V2MoO8(010) grown on La2SiO5(010) by ML-r2SCAN+rVV10 (remark: this method failed a lab check) -> work of interfacial separation 1.18 J/m^2
HgxMg1−xTe (x = 0.5)/ZnxMg1−xTe (x = 0.0625) heterojunction, pseudomorphic on ZnTe(001) by ML-HSE06 + spin-orbit coupling (remark: this method failed a lab check) -> conduction band offset (second layer relative to the first layer) 1.06 eV
a-Si31.8Y2.6Ta2.2O44.4N19 by ML-r2SCAN (remark: a learned potential made the glass) -> ΔEf -2.31 eV per atom
MgV2Pd9 (P4/mmm) by ML-r2SCAN -> heat of formation -0.36 eV per atom